Machine-learning estimates (not simulated directly)

formula	symmetry	case	method	remark	result
glassy GeSiSe (atomic ratio Ge:Si:Se = 4:32:64)	-	-	ML-r²SCAN with HSE06's shift	a learned potential made the glass; this method failed a lab check	predicted Tauc-plot optical bandgap 2.38 eV
glassy La–Mg–Hf–O (33.3 at.% La, 3.6 at.% Mg, 3.2 at.% Hf and 59.9 at.% O)	-	-	ML-r²SCAN	a learned potential made the glass	total dielectric constant (electronic + ionic) 25.9
Li₃LuO₃	R3̄, no. 148	-	ML-r²SCAN	-	κL (avg., isotopically pure, 300 K, r2SCAN-BTE) 4.8 W/(m K)
Sn deposited on diamond(110)	-	-	ML-r²SCAN	-	γ_int 3.94 J/m2
Y₂IrGa₃	Pm3̄m, no. 221	-	ML-r²SCAN	-	predicted energy gap 0.00 eV
Sr₀.₅Ba₀.₅HfO₃/Pb₀.₅Ba₀.₅ZrO₃ heterojunction, pseudomorphic on Ba₀.₅Sr₀.₅HfO₃(001)	-	-	an ML model of a dielectric-dependent hybrid + spin-orbit coupling	this method failed a lab check	conduction band offset ΔEc (positive if lower in Ba₀.₅Sr₀.₅HfO₃) -0.77 eV
Sc₂Ni₃P₄	P4̄m2, no. 115	(112) slab	an ML model of the study of adsorption in HSE06 (starting from r²SCAN's structures)	-	E_ads(S) from HSE06 -1.39 eV
full-Heusler Ni₂MnAl	-	(110) slab	ML-RPBE	-	N adsorption energy (RPBE) -0.44 eV
Re(0001) on Nb2O5(100) (B-type pentoxide structure)	-	-	ML-r²SCAN+rVV10 with HSE06 band edges	-	electron injection barrier 0.67 eV
amorphous La94Ca6 oxynitride with 34% N	-	-	ML-r²SCAN	a learned potential made the glass	total dielectric constant (electronic + ionic) 27.3
C₃H₅N₂NaO₄S	P2₁/c, no. 14	Na vacancy defect	ML-r²SCAN with HSE06 band edges	further charges may be stable	(0/−) level relative to the valence band maximum 1.84 eV
CsLa₃InGaPo₈	P1, no. 1	-	ML-r²SCAN+rVV10	-	hole effective mass 0.69 m_e